None of the values below was calculated or measured; each is a machine-learned estimate of what the named method would yield. Some random noise has been added.

Using ML-r²SCAN, we find that the relaxed interfacial work of separation for Al3Sc(111) on IrO2(110) (rutile type) with Mn at 0.88 monolayer coverage where the two meet (remark: not checked against measurements) is 3.4 J m⁻².
The predicted binding energy of the complex (> 0 is attractive) for neutral pair from neutral constituents for a Bi–P defect pair (Bi_S–P_S) in zinc-blende ZnS (F4̄3m), using ML-HSE, is about 1.2 eV.
Turning to substitutional S on the Ge site sitting between the VRh film and the Ge(001) surface (remark: an idealized interface), the ML-r²SCAN dopant segregation energy (positive if the dopant prefers the semiconductor interior to every interface site) amounts to -1.9 eV.
The ML-HSE data give the interstitial trapping energy (energy before capture minus energy after, neutral charge states throughout) for an extra Ru atom between lattice sites attached to a vacancy decorated with one Zn on adjacent substitutional sites in diamond cubic Si (Fd-3m) as about 3.8 eV.
